Note: every value here is a machine-learned estimate of the named method's result; none was calculated or measured. Some random noise has been added.

Here the neutral-interstitial binding energy for an interstitial F atom bound to a dopant-vacancy complex of composition B2V in germanium is given by ML-HSE06 as about 3.0 eV.
We report the ML-r2SCAN interfacial segregation energy (energy at the preferred interface site, taking the semiconductor interior as zero) for the Ti_i defect at the junction of TaC and SiGe(001) (remark: an idealized interface) as -2.8 eV.
What does ML-HSE06 give for the pair binding energy (neutral charge states, negative if unbound) of a single Cl atom replacing Ge in the first coordination shell of a single Mn interstitial in germanium? about 1.7 eV.
Within ML-r2SCAN, the relaxed work of adhesion for Ir(111)/A-type sesquioxide-type La2O3(0001) with O at an areal density of 11.2 nm^-2 between film and substrate (remark: not checked against measurements) comes to 1.0 J/m2.
Using ML-r2SCAN, we find that the dopant segregation energy (positive if the dopant prefers the semiconductor interior to every interface site) for a single Ta interstitial at the interface of Si(110) with an overlayer of Ta2B (remark: an idealized interface) is -2.57 eV.
Here the defect binding energy (pair and separate parts all uncharged, positive means bound) for Al on the W sublattice in the first coordination shell of La substituting for W in monolayer WSe2 is given by ML-HSE06 as 1.3 eV.
With exchange and correlation described by ML-HSE06, the incremental interstitial binding energy for the Bi3V complex in germanium with B at an interstitial site attached (remark: all defects neutral) is 2.4 eV.
Next is a defect pair in bulk 2H-WS2 with one Cd atom in place of a host W atom next to Ru at an interstitial site, where ML-HSE06 puts the pair binding strength (energy by which the neutral pair lies below its separate neutral constituents) at 1.2 eV.
With ML-r2SCAN, the solute segregation energy (energy with the dopant at its preferred interface site less that with it in the semiconductor) for a substitutional Mg atom at the Zr2Cu/Si(001) interface (remark: an idealized interface) is about -3.4 eV.
The predicted association energy (energy released on pairing, with all species neutral) for the nearest-neighbour configuration of H occupying one Si site and one Pt atom in an interstitial position in SiGe, using ML-HSE06, is 2.7 eV.
What does ML-HSE06 give for the pair dissociation energy (energy needed to split the neutral pair into isolated neutral defects) of the 1NN complex of W on the Ge sublattice with substitutional Pt on the Si site in SiGe (F-43m)? 0.7 eV.
The ML-r2SCAN data give the minimum segregation energy (interface minus semiconductor interior, at the most favourable site) for the H_i defect at the interface that Ge(001) forms with IrO2 (remark: an idealized interface) as about -1.0 eV.
Note on the Bi-on-Si substitution at the plane of contact between YGe and Si(110) (remark: an idealized interface): bulk-to-interface transfer energy (dopant energy at the best interface site minus that in the semiconductor) with ML-r2SCAN is -1.2 eV.
ML-r2SCAN | the Sc interstitial at an interface site in the ZrGe2 (C49)/Ge(110) stack (remark: an idealized interface) | segregation energy | about -2.1 eV
In ML-HSE06, the pairing energy (isolated neutral defects minus neutral pair, positive if bound) associated with the Pd_i defect directly beside the P_O substitutional defect in α-Al2O3 is 5.6 eV.
For reference, the ML-r2SCAN relaxed work of separation (impurity left on the energetically preferred surface) for the W(110)/Pd2Si(11-21) (Fe2P structure) stack with 7.5 F atoms per square nanometre between the layers (remark: not checked against measurements) is 0.73 J/m2.
For F at an interstitial site at the buried interface of amorphous Al2Mg2O5-covered Si(001) (remark: an idealized interface; a learned potential made the glass), ML-r2SCAN gives the bulk-to-interface transfer energy (dopant energy at the best interface site minus that in the semiconductor) as -2.48 eV.
